| Formula | Space group | System | Theory | Remark | E_form (E_F at midgap) [eV] |
|---|---|---|---|---|---|
| tetragonal BaZnSn2As4 | I-4 | As vacancy, in the growth that favours it most | ML-r2SCAN+rVV10 with HSE06 band edges | further charges may be stable | 1.21 |